Approximate values from a learned model for known or invented materials (not simulated directly)

When PtCoO2 (0001) (R-3m) on a HfS2 (0001) (P-3m1) substrate is calculated with ML-r²SCAN+rVV10 with HSE06 band edges (remark: this method failed a lab check), the electron barrier height is 0.32 eV.
We ran ML-r²SCAN+rVV10 on a (31-1)-oriented Ho5Te8 surface in #12 and found that its electron work function is 5.35 eV.
We ran ML-r²SCAN with HSE06 band edges on V(Lu) in SrLuAgS3 in #12 (at the allowed chemical potentials that minimize its formation energy) (remark: further charges may be stable) and found that its formation energy (E_F = E_g/2) is 0.40 eV.
We ran ML-r²SCAN+U and HSE06 on V3Ga2O8 in #131 and found that its static dielectric constant is 16.4.
When BaSr3CdZn3Sn19 in #160 is calculated with ML-HSE06, the predicted band-gap energy is 0.00 eV.
When Dy14CdAg7Rh28W21 in #12 is calculated with ML-r2SCAN, the modulus of rigidity (G) is 66 GPa.
When aluminum niobate in #14 is calculated with ML-r2SCAN, the static dielectric constant is 66.
When the Zr3Ir/InAs (001) metal-semiconductor junction is calculated with ML-r²SCAN with HSE06 band edges (remark: this method failed a lab check), the electron barrier height is -0.48 eV.
When the (11-22) surface of CaPd6Sn in P-6m2 is calculated with ML-r2SCAN, the surface energy is 1.26 J m-2.
We ran ML-r²SCAN+rVV10 on Rb2SbBr3F2 in #2 and found that its conduction-band effective mass is 1.23 m0.
We ran ML-r2SCAN on La2Ir2Zn3 in #12 and found that its free-carrier plasma frequency is 3.56 eV.
We ran ML-r²SCAN+rVV10 on Ac (111) (Fm-3m) with a Ni2Si (001) (Pnma) overlayer (remark: this method failed a lab check) and found that its interfacial work of separation is 3.15 J m-2.
When α-gallium germanium telluride is calculated with ML-r²SCAN+rVV10, the E_form is -0.27 eV atom⁻¹.
When a-Sb30Te26Ge24S11Si9 is calculated with ML-r²SCAN+D3 (remark: a learned potential made the glass), the predicted band gap excluding tail states is 1.09 eV.
When Na6Ge2O6Se in #12 is calculated with ML-r²SCAN+rVV10, the E_form is -1.83 eV atom⁻¹.
When Rb5TmSnSe6O24 in #167 is calculated with ML-r2SCAN, the conduction-band effective mass is 0.63 m0.